Estimated by a model fitted to DFT

At the estimated DFT-HSE06 level, migration of the Mn(In)–v(In) pair in bixbyite indium(III) oxide (Ia-3, #206) (-1 charge state) shows a migration barrier of 2.56 eV.

At the ML-estimated DFT-HSE06 level, migration of the Cl(O)–v(O) pair in rock-salt magnesia (Fm-3m, #225) (+1 charge state) shows a migration barrier of 4.83 eV.

At the estimated DFT-r2SCAN level, Mg migration by the interstitial mechanism in SiC (P63mc) (4H, charge +2) shows a migration barrier of 2.46 eV.

At the surrogate DFT-HSE06 level, Pd migration by the interstitial mechanism in Si (Fd-3m) (diamond-cubic, charge +1) shows a migration barrier of 0.27 eV.

At the surrogate DFT-HSE06 level, Al diffusing interstitially in monoclinic zirconium dioxide (P2_1/c, #14) (+1 charge state) shows a migration barrier of 2.41 eV.

At the ML-DFT-HSE06 level, La migration by the interstitial mechanism in ZnSe (F-43m) (zinc-blende, charge +3) shows a migration barrier of 1.36 eV.

At the surrogate DFT-r2SCAN level, N diffusing interstitially in bixbyite scandia (Ia-3, #206) (+1 charge state) shows a migration barrier of 1.57 eV.

According to estimated DFT-r2SCAN, migration of the H(Ti)–v(Ti) pair in C54 titanium disilicide (Fddd, #70) has a migration barrier of 2.29 eV.

At the ML-DFT-r2SCAN level, La diffusing interstitially in zinc-blende gallium(III) phosphide (F-43m, #216) (+3 charge state) shows a migration barrier of 1.48 eV.

According to ML-DFT-r2SCAN, Cr migration by the interstitial mechanism in HfO2 (P21/c) (monoclinic, charge +2) has a migration barrier of 2.91 eV.

At the ML-predicted DFT-r2SCAN level, Bi migration by the interstitial mechanism in SiO2 (P3221) (α-quartz, charge +1) shows a migration barrier of 0.48 eV.

At the surrogate DFT-HSE06 level, migration of the Mg(Zn)–v(Zn) pair in zinc-blende ZnTe (F-43m, #216) (-2 charge state) shows a migration barrier of 1.35 eV.

At the ML-DFT-r2SCAN level, O migration by the vacancy mechanism in Cu (Fm-3m) (fcc, on Cu's site, paired with a vacancy of Cu) shows a migration barrier of 0.7 eV.

At the ML-estimated DFT-r2SCAN level, F diffusing interstitially in fcc rhodium metal (Fm-3m, #225) shows a migration barrier of 0.85 eV.

At the ML-estimated DFT-r2SCAN level, F diffusing interstitially in anatase titania (I4_1/amd, #141) (+1 charge state) shows a migration barrier of 1.65 eV.

According to ML-DFT-r2SCAN, Al migration by the interstitial mechanism in C (Fd-3m) (diamond-cubic, charge -1) has a migration barrier of 3.22 eV.

At the ML-estimated DFT-r2SCAN level, O diffusing interstitially in zinc-blende gallium(III) arsenide (F-43m, #216) (neutral) shows a migration barrier of 1.98 eV.

According to surrogate DFT-r2SCAN, N migration by the interstitial mechanism in HfSiO4 (I41/amd) (zircon-type, charge -1) has a migration barrier of 1.23 eV.

At the ML-predicted DFT-HSE06 level, Cd migration by the interstitial mechanism in AlN (P63mc) (wurtzite, charge 0) shows a migration barrier of 0.59 eV.

According to surrogate DFT-HSE06, O diffusing interstitially in zinc-blende boron arsenide (F-43m, #216) (-2 charge state) has a migration barrier of 1.93 eV.

At the ML-predicted DFT-r2SCAN level, migration of the Cd(Ge)–v(Ge) pair in diamond-cubic germanium (Fd-3m, #227) (+2 charge state) shows a migration barrier of 1.17 eV.

According to surrogate DFT-r2SCAN, Al diffusing interstitially in rhombohedral lithium tantalate (R3c, #161) (+1 charge state) has a migration barrier of 1.55 eV.

At the ML-estimated DFT-r2SCAN level, Ag migration by the interstitial mechanism in GeO2 (P3121) (α-quartz, charge +2) shows a migration barrier of 0.28 eV.

According to ML-estimated DFT-r2SCAN, Ni diffusing interstitially in rhombohedral LAO (R-3c, #167) (neutral) has a migration barrier of 1 eV.

According to estimated DFT-r2SCAN, Cu diffusing interstitially in bixbyite yttria (Ia-3, #206) (+2 charge state) has a migration barrier of 0.88 eV.

According to ML-DFT-r2SCAN, migration of the Ru(Ni)–v(Ni) pair in fcc nickel (Fm-3m, #225) has a migration barrier of 1.42 eV.

At the estimated DFT-HSE06 level, F diffusing interstitially in wurtzite zinc(II) oxide (P6_3mc, #186) (+1 charge state) shows a migration barrier of 1.9 eV.

At the ML-estimated DFT-r2SCAN level, S migration by the interstitial mechanism in InGaZnO4 (P2/m) (ordered crystalline, charge -2) shows a migration barrier of 1.16 eV.

At the surrogate DFT-r2SCAN level, Hf diffusing interstitially in zinc-blende cadmium telluride (F-43m, #216) (+4 charge state) shows a migration barrier of 1.48 eV.

According to estimated DFT-HSE06, N diffusing interstitially in corundum aluminum oxide (R-3c, #167) (+1 charge state) has a migration barrier of 2.94 eV.

According to ML-predicted DFT-r2SCAN, Ge diffusing interstitially in zinc-blende aluminum arsenide (F-43m, #216) (-2 charge state) has a migration barrier of 1 eV.

According to estimated DFT-r2SCAN, Br diffusing interstitially in rutile stannic oxide (P4_2/mnm, #136) (+1 charge state) has a migration barrier of 0.54 eV.